Approximate values from a learned model for known or invented materials (not calculations)

Crystal & Space group & System & Method & Remark & Result \\
\hline
ZrMo2 (111) deposited on SiC (110) (F-43m) & - & - & ML-r2SCAN+rVV10 & this method failed a lab check & interfacial work of separation 4.5 J m-2 \\
Sc15Os5C19 & P-1 & (010) surface & ML-r2SCAN+rVV10 & - & vacuum work function 3.6 eV \\
1L-MoSSe (S side down) contacted by Cd (0001) & - & - & ML-r2SCAN+rVV10 & - & work of adhesion W_adh for rigid separation 0.5 J m-2 \\
orthorhombic BiAgPtS3 & P212121 & - & ML-r²SCAN & - & ε(0) 22 \\
hexagonal Ce2NiAs2 & P63/mmc & - & ML-r²SCAN & - & plasma energy ħω_p (r2SCAN) 0.9 eV \\
1L-MoSSe (Se side down) contacted by TiS2 & - & - & ML-r2SCAN+rVV10 with HSE06 band edges & this method failed a lab check & Φ_Bn 1.8 eV \\
rhombohedral Mo2Rh3Pt & R-3m & - & ML-r²SCAN & - & modulus of rigidity 148 GPa \\
HfIr3 (110) contact on HgCdTe2 (100) [zincblende (110)] & - & - & ML-r2SCAN+rVV10 with HSE06 band edges & this method failed a lab check & Φ_Bn -0.3 eV \\
YZn2Al2 & I4/mmm & - & ML-r²SCAN & - & plasma frequency ω_p 5.0 eV \\
cubic ordered MgSi1.75Sn0.25Pd2(1 1 1) surface & Fm-3m & - & an ML model of the study of adsorption in HSE06 (starting from r2SCAN's structures) & - & ΔE_O* (HSE06) -0.8 eV \\
amorphous Fe69Lu31 oxynitride with 32% N & - & - & ML-r2SCAN+rVV10 & a learned potential made the glass & ΔE_f -2.0 eV/atom \\
monoclinic Ba3Au7Si4(0 0 1) surface & C2/m & - & ML-r²SCAN & - & OOH adsorption energy using the regularized-restored SCAN (r²SCAN) functional 2.1 eV \\
Pd8Sn2S & P-4 & - & ML-r²SCAN & - & modulus of rigidity 34 GPa \\
cubic TaAu3 & Pm-3m & - & ML-r²SCAN & - & room-temperature resistivity 26 μΩ·cm \\
Hf5Si3/InAlAs2 (001) interface & - & - & ML-r2SCAN with HSE06 band edges & this method failed a lab check & Φ_Bn 0.6 eV \\
Ba3Fe3SbTi2O14 & P321 & - & ML-r2SCAN+U, with HSE06's ε∞ & - & ε(0) 16 \\